| crystal | symmetry | method | direct absorption coefficient at 589 nm [per μm] |
|---|---|---|---|
| PtGeSeS2 | C2/m, No. 12 | ML-r2SCAN+rVV10 shifted to the HSE06 gap | 0.1 |
| CeRb3F6 | C2/m, No. 12 | ML-r2SCAN shifted to the HSE06 gap | 0.0 |
| BaCsHF2 | P4/mmm, No. 123 | ML-r2SCAN shifted to the HSE06 gap | 0.0 |
| K3Rb3Na2Ce4S12 | C2/m | ML-r2SCAN+rVV10 shifted to the HSE06 gap | 0.0 |
| SrTi3B4O12 | C2, No. 5 | ML-r2SCAN+U shifted to the HSE06 gap | 0.3 |
| CuBaO2 | Cmme | ML-r2SCAN shifted to the HSE06 gap | 0.0 |
| In2NbCa2SbF16 | P63, No. 173 | ML-r2SCAN+U shifted to the HSE06 gap | 0.0 |
| AgCrCs2Br3Cl3 | Fm-3m, No. 225 | ML-r2SCAN+U+rVV10 shifted to the HSE06 gap | 0.0 |
| Mn8H12Cl2O4 | P21/c, No. 14 | ML-r2SCAN+rVV10 shifted to the HSE06 gap | 0.0 |
| Si10H24GaO3 | P-1, No. 2 | ML-r2SCAN+rVV10 shifted to the HSE06 gap | 0.0 |
| Mn2Rb7I11 | Pc, No. 7 | ML-r2SCAN+U+rVV10 shifted to the HSE06 gap | 0.0 |
| YbLiFr2F6 | Fm-3m, No. 225 | ML-r2SCAN shifted to the HSE06 gap | 0.0 |
| C6H8Cl2TlN2 | C2/m | ML-r2SCAN+rVV10 shifted to the HSE06 gap | 0.0 |
| Cs2CdMgCl6 | P1 | ML-r2SCAN shifted to the HSE06 gap with spin–orbit coupling | 0.0 |
| ZnV2O10P2 | C2, No. 5 | ML-r2SCAN+U shifted to the HSE06 gap | 0.0 |
| La4Ra3O9 | R3, No. 146 | ML-r2SCAN shifted to the HSE06 gap | 0.0 |
| Bi3TbSe6 | P21/m, No. 11 | ML-r2SCAN shifted to the HSE06 gap with spin–orbit coupling | 27.2 |
| Si10H10Mo4NiS4 | C2/c, No. 15 | ML-r2SCAN+rVV10 shifted to the HSE06 gap | 3.9 |
| MoRuSe2S2 | P-6m2, No. 187 | ML-r2SCAN+rVV10 shifted to the HSE06 gap | 15.7 |
| Cs2TeH6S6BrCl | P-1, No. 2 | ML-r2SCAN shifted to the HSE06 gap | 0.0 |
| Fr4H2BrCl | P3m1, No. 156 | ML-r2SCAN+rVV10 shifted to the HSE06 gap | 0.0 |
| PtCoZnO4 | Imma, No. 74 | ML-r2SCAN+U shifted to the HSE06 gap | 0.1 |
| CrMgTlF6 | P-31c, No. 163 | ML-r2SCAN+U shifted to the HSE06 gap | 0.0 |
| CsSbSeTe | P-3m1, No. 164 | ML-r2SCAN+rVV10 shifted to the HSE06 gap | 19.4 |